Estimates, from a fitted model

For each compound: ML-estimated band gap [eV]; ML-estimated Young's modulus [gigapascals]
BiClSe | 1.52, 32.3
Ho3LaS6 | 2.31, 89
InSe0.5S0.5 | 1.54, 46.3
Ga2.08Al0.92Te2Se | 1.82, 41.1
Tm0.4Gd1.6MgS4 | 2.83, 75
BCl4Cu4LiO12 | 2.91, 45.0
CuI0.98F0.02 | 2.99, 37.9
Ca3Si0.2Ge0.8O | 0.82, 107